Machine-learning estimates, not calculations

- film of Ce(001) on VSi2(0001): ML-estimated r2SCAN+rVV10 (remark: this method has passed no lab check, and failed one on pairs that react) W_sep 2.97 J m⁻²
- CuGaSe2(101) (I-42d) covered by MoSe2(0001) (P6_3/mmc): ML-estimated r2SCAN+rVV10 W_sep 0.24 J m⁻²
- CaMg2As2(0001) (P-3m1) covered by AuSn(0001) (P6_3/mmc): ML-estimated r2SCAN+rVV10 (remark: this method failed a lab check: work of separation) W_sep 1.91 J m⁻²
- TbZn(100) (Pm-3m) covered by Pt(111) (Fm-3m): ML-estimated r2SCAN+rVV10 W_sep 5.07 J m⁻²
- SrHCl(001) (P4/nmm) covered by ScRh3(100) (Pm-3m): ML-estimated r2SCAN+rVV10 (remark: this method failed a lab check: work of separation) W_sep 0.83 J m⁻²
- Bi4Se3(0001) (R-3m) covered by Ti2O(10-10) (P-3m1): ML-estimated r2SCAN+rVV10 W_sep 3.07 J m⁻²
- Pm-3m NdCd(100) on P-4m2 HgCdTe2(100) [zincblende (110)]: ML-estimated r2SCAN+rVV10 (remark: this method failed a lab check: work of separation) W_sep 1.97 J m⁻²
- Pm-3m NiAl(110) on I4/mcm CuAl2(110): ML-estimated r2SCAN+rVV10 W_sep 2.77 J m⁻²